compound; symmetry; case; theory; ionization energy [eV]
Sr2Sc2(B2O5)(BO3)2; P-1; (001) surface, from the bulk band edges; ML-r²SCAN; 6.26